Task: estimate the ML-r2SCAN shifted to the HSE06 gap result for Rb3Ba2PaO6 (C2/m).
Answer: index of refraction at 589 nm 1.84